Task: estimate the ML-r²SCAN result for LaPt3P (I4mm, tetragonal).
Answer: interband ε2 (1.25 eV) 30.4

Q: What does ML-r²SCAN give for Y2Ir3Ge (P63/mmc, hexagonal)?
A: The interband ε2 (1.25 eV) is 31.0.

Task: estimate the ML-r²SCAN result for Tb3Ni3Ga (Cmcm, orthorhombic).
Answer: interband ε2 (1.25 eV) 29.8

Task: estimate the ML-r²SCAN result for ZrNbB10Rh3 (P3m1).
Answer: interband ε2 (1.25 eV) 30.0

Task: estimate the ML-r²SCAN result for Sr10Ge2Bi12Rh11 (I-4m2, tetragonal).
Answer: interband ε2 (1.25 eV) 19.4

Task: estimate the ML-r²SCAN result for Y2GaAs (Cmcm, orthorhombic).
Answer: interband ε2 (1.25 eV) 10.8

Q: What does ML-r²SCAN give for Ca3Y2ScSe6 (P-3m1)?
A: The interband ε2 (1.25 eV) is 3.60.

Q: What does ML-r²SCAN give for Cu2AuGa4Al3 (P-4m2, tetragonal)?
A: The interband ε2 (1.25 eV) is 24.4.

Q: What does ML-r²SCAN give for Ba2AlMg (P4mm)?
A: The interband ε2 (1.25 eV) is 24.9.

Q: What does ML-r²SCAN give for YVRh2N (P4/mmm, tetragonal)?
A: The interband ε2 (1.25 eV) is 28.0.

Task: estimate the ML-r²SCAN result for LuOs2Rh2 (I4/mmm, tetragonal).
Answer: interband ε2 (1.25 eV) 44.0

Task: estimate the ML-r²SCAN result for Li4LuGe4 (I4/mmm, tetragonal).
Answer: interband ε2 (1.25 eV) 18.6

Task: estimate the ML-r²SCAN result for SrPd2Si2C (I4/mmm, tetragonal).
Answer: interband ε2 (1.25 eV) 15.5

Task: estimate the ML-r²SCAN result for ordered FeGa1.5Al2.5 (P4/mmm, tetragonal).
Answer: interband ε2 (1.25 eV) 32.2

Q: What does ML-r²SCAN give for Ti2VCu3Rh18 (C2/m, monoclinic)?
A: The interband ε2 (1.25 eV) is 69.

Task: estimate the ML-r²SCAN result for SrAlCu2Zn (I-4m2, tetragonal).
Answer: interband ε2 (1.25 eV) 28.1